## CsLi$_{2}$Cl$_{3}$ (Pbcn, No. 60)
ML-hybrid DFT (HSE06) results
estimated band gap: 6.89 eV

## fcc Al (111) grown on spinel MgIn$_{2}$S$_{4}$ (100)
ML-r2SCAN+rVV10 results
remark: this method failed a lab check
work of separation W$_{sep}$: 0.97 J/m²